These calculated values have been blurred a little, so none is exact

According to approximate HSE06, the (N_O + Ta_Hf) complex in HZO [Pc] (an ordered alloy) has a (2+/0) thermodynamic transition level above the valence band edge of 1.62 eV.

According to approximate HSE06, the (Al_Hf + Y_Hf) complex in monoclinic hafnia has a pair binding energy for (Al_Hf-Y_Hf)^2- formed from Al_Hf^1- + Y_Hf^1- (positive = bound) of 0.43 eV.

At the approximate HSE06 level, Cr migration by the interstitial mechanism in InP [F-43m] (zinc-blende, charge +1, unpaired electrons: 5) shows a 3D migration barrier of 0.66 eV.

According to approximate HSE06, Ge on Si's site next to interstitial H in 4H-SiC [P63mc] has a (1+/1-) thermodynamic transition level above the valence band edge of 1.71 eV.

According to approximate HSE06, Ca on Ga's site next to a vacancy of Ga in beta-Ga2O3 [C2/m] (remark: Ca_Ga–v_Ga(0) can rearrange into a lower defect; Ca_Ga–v_Ga can rearrange into a lower defect; v_Ga can rearrange into a lower defect) has a pair binding energy for neutral defects (positive = bound) of 1.82 eV.

At the approximate HSE06 level, B on Si's site next to B on Si's site in beta-Si3N4 [P63/m] (remark: the host may rearrange around B_Si–B_Si(0)) shows a pair binding energy for neutral defects (positive = bound) of 0.87 eV.

At the approximate HSE06 level, the (C_As + Te_As) complex in CuAu-I ordered InGaAs2 [P-4m2] (an ordered alloy) shows a pair binding energy for neutral defects (positive = bound) of 1.64 eV.

According to approximate HSE06, the (Ca_Al + Ge_Al) complex in α-aluminum oxide has a pair binding energy for (Ca_Al-Ge_Al)^2- formed from Ca_Al^1- + Ge_Al^1- (positive = bound) of 0.09 eV.

According to approximate HSE06, the (Te_Si + O_i) complex in diamond cubic silicon has a pair binding energy for EF at the VBM (positive = bound) of 0.02 eV.

At the approximate HSE06 level, the (V_C + V_C) complex in cubic diamond (carbon) shows a (1+/0) thermodynamic transition level below the conduction band edge of 4.36 eV.

According to approximate HSE06, cobalt hopping between interstitial positions in wurtzite gallium(III) nitride (+2 charge state, unpaired electrons: 3) has a migration barrier within the (0 0 1) plane of 1.26 eV.

At the approximate HSE06 level, Sn on Si's site next to Sn on Si's site in alpha-quartz SiO2 [P3221] shows a (0/1-) thermodynamic transition level above the valence band edge of 5.29 eV.